Formula  Symmetry  System  Theory  Result
rhombohedral C4 Ga1 Hf2 Mo1  R-3m  (0001) surface  an ML model of the study of adsorption in HSE06+D4 (starting from r²SCAN+rVV10's structures)  HSE06-D4 adsorption energy of CO -1.06 eV
HfZnInGaS6  P-1  carriers: holes  ML-HSE06 with spin-orbit coupling where it matters, averaged at 300 K, over all directions  HSE06 mean hole effective mass mh* 1.27 m0
monoclinic K2H2As2O6·H2O  P21/c  -  ML-r²SCAN  electron effective mass 0.65 m0
monoclinic Ac1 H1 O5 S1  P21/c  -  ML-r²SCAN  modulus of rigidity (G) 29.5 GPa